Surrogate-model predictions

ML-predicted r2SCAN+rVV10 predicts that Pm-3m ScF3(100) on Pm-3m BaSnO3(110) has a W_sep of 2 J/m2.
ML-predicted r2SCAN+rVV10 gives the tetragonal GeO2(100)/rhombohedral MoS2(0001) interface a W_sep of 0.3 J/m2.
ML-predicted r2SCAN+rVV10 predicts that the hexagonal Ta2AlC(0001)/orthorhombic BaI2(100) interface (remark: this method failed a lab check: work of separation) has a W_sep of 0.9 J/m2.
ML-predicted r2SCAN+rVV10 predicts that the tetragonal Ta2B(101)/CrB-type NiB(010) interface has a W_sep of 4.4 J/m2.
ML-predicted r2SCAN+rVV10 gives Pnnm PtO2(010) on R-3m La2GeI2(0001) a W_sep of 0.3 J/m2.
ML-predicted r2SCAN+rVV10 gives the tetragonal SnO(001)/orthorhombic SrV2O6(001) interface a W_sep of 0.3 J/m2.
ML-predicted r2SCAN+rVV10 predicts that the tetragonal HgCdTe2(112) [zincblende (110)]/ε-GaSe(0001) interface has a W_sep of 0.2 J/m2.
ML-predicted r2SCAN+rVV10 gives the hexagonal Tm(0001)/SiC(100) [F-43m] interface (remark: this method failed a lab check: work of separation) a W_sep of 5.1 J/m2.
ML-predicted r2SCAN+rVV10 predicts that Pnma PtSi(101) on P-421m BaSe3(101) (remark: this method failed a lab check: work of separation) has a W_sep of 1.2 J/m2.
ML-predicted r2SCAN+rVV10 predicts that I4/mmm TaNi2(001) on P63mc MoN(10-10) has a W_sep of 3.8 J/m2.
ML-predicted r2SCAN+rVV10 predicts that the tetragonal Zr9S2(001)/cubic V3Si(100) interface has a W_sep of 4 J/m2.
ML-predicted r2SCAN+rVV10 predicts that Pm-3m PrHg(110) on Fm-3m AgCl(110) (remark: this method failed a lab check: work of separation) has a W_sep of 1.9 J/m2.
ML-predicted r2SCAN+rVV10 gives Pm-3m YAg(110) on Im-3m Na(110) a W_sep of 0.9 J/m2.
ML-predicted r2SCAN+rVV10 gives the orthorhombic Cu2GeTe3(101)/trigonal Li2CeP2(0001) interface (remark: this method failed a lab check: work of separation) a W_sep of 1.1 J/m2.
ML-predicted r2SCAN+rVV10 gives the orthorhombic Ir2Si(001)/fcc Cu(110) interface a W_sep of 3.5 J/m2.
ML-predicted r2SCAN+rVV10 predicts that the hexagonal Hf2S(10-12)/delafossite PtCoO2(01-12) interface has a W_sep of 4 J/m2.
ML-predicted r2SCAN+rVV10 gives the cubic Ar(100)/tetragonal LiOH(001) interface a W_sep of 0.1 J/m2.
ML-predicted r2SCAN+rVV10 gives the orthorhombic Nb5B6(010)/cubic MgPd(111) interface a W_sep of 3.6 J/m2.
ML-predicted r2SCAN+rVV10 predicts that P2/c ScTaO4(010) on Fm-3m PbF2(111) has a W_sep of 0.9 J/m2.
ML-predicted r2SCAN+rVV10 predicts that P6/mmm AlB2(0001) on C2/m Ga4GeO8(20-1) (remark: this method failed a lab check: work of separation) has a W_sep of 1 J/m2.
ML-predicted r2SCAN+rVV10 gives the rhombohedral CuAlO2(11-20)/cubic RuSi(100) interface a W_sep of 1.4 J/m2.
ML-predicted r2SCAN+rVV10 gives the tetragonal Sr2Nb5O9(001)/tetragonal ZnGeAs2(100) interface (remark: this method failed a lab check: work of separation) a W_sep of 1.4 J/m2.
ML-predicted r2SCAN+rVV10 gives Pd(111) on top of RuO2(101) (remark: this method has passed no lab check, and failed one on pairs that react) a W_sep of 2.1 J/m2.
ML-predicted r2SCAN+rVV10 predicts that I4/mcm Nb5Ge3(110) on Fm-3m InTe(110) has a W_sep of 2.3 J/m2.
ML-predicted r2SCAN+rVV10 predicts that the monoclinic CuNbO3(110)/cubic YNiBi(110) interface has a W_sep of 1.5 J/m2.
ML-predicted r2SCAN+rVV10 gives the bcc Li(110)/cubic LiZn(111) interface a W_sep of 1.1 J/m2.
ML-predicted r2SCAN+rVV10 predicts that the hexagonal NbAu2(10-10)/cubic LaMg2(111) interface has a W_sep of 2.9 J/m2.
ML-predicted r2SCAN+rVV10 gives the C15 PrMg2(111)/cubic LuRh2(111) interface a W_sep of 3.5 J/m2.
ML-predicted r2SCAN+rVV10 gives Ca(111) on top of YF3(111) (remark: this method failed a lab check: a work of adhesion's change between two substrates) a W_sep of 0.9 J/m2.
ML-predicted r2SCAN+rVV10 predicts that the cubic LaZn(110)/CsCl-type NdCd(111) interface has a W_sep of 1.8 J/m2.
ML-predicted r2SCAN+rVV10 predicts that R-3c Ga2O3(0001) on R3m MoS2(0001) has a W_sep of 0.5 J/m2.
ML-predicted r2SCAN+rVV10 gives the orthorhombic YSi(010)/hexagonal NiSb(10-11) interface a W_sep of 3.2 J/m2.